compound & space group & system & method & remark & result \\
\hline
orthorhombic KNaTiF$_{6}$ & P2$_{1}$2$_{1}$2$_{1}$, #19 & - & ML-r²SCAN & - & estimated band-gap energy 5.6 eV \\
non-crystalline MgO-WO$_{3}$-Y$_{2}$O$_{3}$ (molar ratio 57.8:31.1:11.1) & - & - & ML-r2SCAN+rVV10 & a learned potential made the glass & elastic modulus 90 GPa \\
orthorhombic ScInTe$_{3}$ & Pnma, #62 & - & ML-G0W0 with spin-orbit coupling & - & estimated band-gap energy 1.6 eV \\
orthorhombic GeICl & Pnma, #62 & - & ML-r2SCAN+rVV10 & - & B$_{0}$ 15 GPa \\
hexagonal zirconium(II) bromide (ZrBr$_{2}$) & P6$_{3}$/mmc, #194 & (0001) slab & ML-r2SCAN+D4 & - & VBM depth below vacuum 3.9 eV \\
orthorhombic Mn$_{3}$Zn$_{7}$Ga$_{6}$Co$_{14}$ & Pma2, #28 & - & ML-r²SCAN & - & E$_{f}$ -0.1 eV atom⁻¹ \\
monoclinic SrNb$_{6}$O$_{16}$ & Cm, #8 & - & ML-r²SCAN & - & ε(0) 57 \\
amorphous SiO$_{2}$–HfO$_{2}$ dielectric stack incorporating a layer of Ti–Eu–O with cation fractions of 75% Ti and 25% Eu & - & - & ML-r²SCAN & a learned potential made the glass; this method failed a lab check; the HfO2 is largely crystalline & V$_{t}$ shift -0.14 V \\